We used a machine-learned model to estimate what the named method would give for every value below; these are not calculations or measurements. Some random noise has been added.

Going by ML-estimated r2SCAN meta-GGA, the dopant segregation energy (positive if the dopant prefers the semiconductor interior to every interface site) for one boron atom in an interstitial position at the interface of HfGe on Si(110) (remark: an idealized interface) should be about -3.3 eV.
Based on ML-estimated r2SCAN meta-GGA, the energy of segregation (dopant at the optimal interface site minus dopant in the semiconductor) for a single indium atom replacing Si at the junction of RhSi and Si(110) (remark: an idealized interface) is estimated at -1.50 eV.
Turning to diamond-cubic Ge (Fd-3m) containing interstitial zirconium attached to a vacancy with four In on neighbouring lattice sites (remark: all defects neutral), the ML-estimated HSE06 hybrid DFT stepwise interstitial binding energy amounts to 1.49 eV.
Modelling the Bi_O-Co_Ti associate in antiferrodistortive SrTiO3 with ML-estimated HSE06 hybrid DFT, one finds that the pairing energy (neutral pair from neutral constituents, > 0 is attractive) is about 1.8 eV.
What does ML-estimated HSE06 hybrid DFT give for the binding energy (positive if they attract) (between neutral defects) of Ni on Si's site next to Re on Si's site in diamond cubic Si (Fd-3m)? 0.7 eV.
This section concerns the Sb_Ge substitutional defect at the interface of Ge(100) with an overlayer of amorphous Zr0.8Sc0.2O1.9 (remark: an idealized interface; a learned potential made the glass), whose dopant segregation energy in ML-estimated r2SCAN meta-GGA is about -0.5 eV.
Question: For NbSi2(11-21) covered first with 12.1 atoms/nm² of carbon and then with Au(111) (remark: not checked against measurements), what is the relaxed separation energy per unit area in ML-estimated r2SCAN meta-GGA? Answer: 0.50 J m-2.
Q: What is the ML-estimated HSE06 hybrid DFT complex binding energy (energy released on pairing) for neutral pair from neutral constituents for a Se substitutional on As adjacent to a Ti interstitial defect (Se_{As}–Ti_{i}) in zinc-blende AlAs (F-43m)? A: -0.21 eV.
System: RuB2(110) coated with Ir(111), with boron at 0.82 monolayer coverage at the boundary (remark: this method has passed no lab check, and failed one on pairs that react); functional: ML-estimated r²SCAN+rVV10; film-substrate work of separation (including relaxation, with the impurity remaining on the surface where it is more stable): 3.6 J m-2.
For reference, the ML-estimated r²SCAN+rVV10 work of separation (relaxed separated slabs minus the joined interface, per unit area, with the impurity on its preferred side) for the Au(111)/ReO3(110) boundary decorated with hydrogen at 10.1 atoms per nm² (remark: this method has passed no lab check, and failed one on pairs that react) is about 0.4 J m-2.
At the ML-estimated r2SCAN meta-GGA level, the relaxed adhesion energy (work per area to split the interface, minimized over which surface keeps the impurity) for Ru(0001) on SrO(110) with chlorine at 1/2 monolayer coverage where the two meet (remark: not checked against measurements) is 0.5 J m-2.
The value we adopt for the ML-estimated HSE06 hybrid DFT association energy for neutral pair from neutral constituents (isolated defects minus complex) of a vanadium substitutional on Si paired with a Ba substitutional on Si in zinc-blende GeSi (ordered alloy structure) is 1.8 eV.
